Estimates, from a fitted model

Columns: ML-estimated longitudinal sound velocity [mm/μs]; ML-estimated Debye temperature θ_D [K]; ML-estimated Youngs modulus [gigapascals]
CaFe2As1.92P0.08 = 4.3 255 71
Os0.92Fe0.08 = 5.7 452 616
Ar0.95Ba0.05 = 2.3 97.9 5.1
K2CoGe2O6 [C2221] = 4.8 345 63
Ca2.99Zn0.01Fe1.94Al0.06Si3O12 = 8 724 220
TmSi2Ni2 = 5.6 399 181
Pb2Bi6S11 = 3.1 193 53
CdFe2As2 = 4.1 245 82
Cu2.86Ag0.14SbSe4 = 3.9 234 57
RuLu2BaO6 = 5.2 364 168
Co2Li4Rb2O5 = 4.8 343 60
Ba2PAu3I9Cl = 2.1 104 17.9
RbGaSeO = 3.6 215 44.3
Cd2MgCa2SrSb4 = 3.8 234 60
GeW = 5.1 398 294
WFeZr = 4.9 316 190
Cd2Cr3H9O14 = 4.4 332 46.3
Mg1.96Cd0.04Si0.39Sn0.6Bi0.01 = 5.6 394 84
NbSe1.55O0.05 = 4.3 238 106
CoTi2C = 7.2 547 219
Fe5Ge6 = 5.3 397 181
Hf3SiC2 = 5.7 461 320
NiTlY = 3.7 226 90
Re0.52W0.48C = 6.8 584 617